Estimates for ideal, clean interfaces

Task: estimate the ML-r2SCAN+rVV10 result for the Ru5Si3(110) [Pbam]/BaB2Se6(001) [Cmce] interface (remark: this method failed a lab check: work of separation).
Answer: separation work 1.65 J/m^2

Q: What does ML-r2SCAN+rVV10 give for the lead titanate (110) [Pm-3m]/NbRuSb(110) [F-43m] interface?
A: The separation work is 2.03 J/m^2.

Task: estimate the ML-r2SCAN+rVV10 result for the iron platinum (101) [P4/mmm]/lithium selenide (111) [Fm-3m] interface (remark: this method failed a lab check: work of separation).
Answer: separation work 0.79 J/m^2

Task: estimate the ML-r2SCAN+rVV10 result for the zirconium monogermanide (001) [Pnma]/Ir3Si4(100) [Pnma] interface.
Answer: separation work 2.54 J/m^2

Q: What does ML-r2SCAN+rVV10 give for the TaN-ended ε-Fe2N-type ditantalum nitride (11−21)–beryllium(0001) interface (remark: this method has passed no lab check, and failed one on pairs that react)?
A: The ideal work of separation (W_sep) is 3.67 J/m^2.

Q: What does ML-r2SCAN+rVV10 give for the hafnium pentatelluride (010) [Cmcm]/diplatinum silicide (101) [I4/mmm] interface?
A: The separation work is 0.87 J/m^2.

Task: estimate the ML-r2SCAN+rVV10 result for the LaCd(100) [Pm-3m]/copper indium sulfide (101) [I-42d] interface (remark: this method failed a lab check: work of separation).
Answer: separation work 2.47 J/m^2

Task: estimate the ML-r2SCAN+rVV10 result for the gallium(111) [Cmce]/trimolybdenum silicide (110) [Pm-3n] interface.
Answer: separation work 4.41 J/m^2

Task: estimate the ML-r2SCAN+rVV10 result for the Co2AlSi2(0001) [P-3m1]/potassium fluoride (100) [Fm-3m] interface (remark: this method failed a lab check: work of separation).
Answer: separation work 0.41 J/m^2

Task: estimate the ML-r2SCAN+rVV10 result for the pentatitanium trisilicide (10-11) [P6_3/mcm]/germanium selenide (100) [Pnma] interface (remark: this method failed a lab check: work of separation).
Answer: separation work 2.38 J/m^2

Task: estimate the ML-r2SCAN+rVV10 result for the zirconium diboride (10-11) [P6/mmm]/LuIr2(111) [Fd-3m] interface.
Answer: separation work 4.37 J/m^2

Q: What does ML-r2SCAN+rVV10 give for the AgCu2PS4(010) [Pmn2_1]/strontium metaniobate (011) [P2_1/c] interface?
A: The separation work is 0.56 J/m^2.

Q: What does ML-r2SCAN+rVV10 give for the SrAg5(0001) [P6/mmm]/GST124(0001) [R-3m] interface (remark: this method failed a lab check: work of separation)?
A: The separation work is 0.98 J/m^2.

Task: estimate the ML-r2SCAN+rVV10 result for Fm-3m Cs2TeCl6(110) on F-43m ZnTe(110).
Answer: separation work 0.18 J/m^2

Task: estimate the ML-r2SCAN+rVV10 result for the copper(I) bromide (110) [F-43m]/Ca3BiN(110) [Pm-3m] interface.
Answer: separation work 0.65 J/m^2

Q: What does ML-r2SCAN+rVV10 give for Pm-3m LaZn(110) on Fd-3m ZrMo2(110)?
A: The separation work is 3.15 J/m^2.